Estimates for ideal, clean interfaces

Task: estimate the estimated r²SCAN+rVV10 result for tetragonal CoPt (101)/cubic RuSi (110) (remark: this method failed a lab check: work of separation).
Answer: work of separation 3.7 J/m²

Task: estimate the estimated r²SCAN+rVV10 result for P-3m1 Sc2C(0001) on Cmcm YSi(010).
Answer: work of separation 1.62 J/m²